Estimates, from a fitted model

ML-estimated linear thermal expansion coefficient [10⁻⁶/K]:
RuSiNb 7.9
CuGe₂B₃ 9.2
TeBe₁₃ 10.3
BiCrWO₆ 6.7
ScV₂PtIO₁₀ 9.4
AlC12 4.6
KFeP 22.7
TiZn2Se4 12.7
YbTa3O9 5.3
K₃VGaFeO₇ 16.0
MgNiSiO₄ 9.9
Ta5NbAs6Pt14 9.6
SrKAlF₆ 19.3
strontium phosphide 16.8
Lu₂AgH₇ 15.4
Lu2Cd3Si3Ni3O15 9.1
Zr₃Pd₅ 11.5
Fe₁.₂₄Rh₀.₇₆ 9.7
In0.9Y0.1N 5.1
Ba₅Ti₆H₃N₃O₁₁ 11.6
Sr₀.₁₇₅Mg₀.₀₁₆₄Pb₀.₅₅₂Cd₀.₂₅₆₆F₂ 21.5
AlGa 20.3
Na0.99Fe0.17Ni0.83O2 13.0
Zn₀.₁₅Mg₀.₈₅Ag₀.₉₅Sb 19.6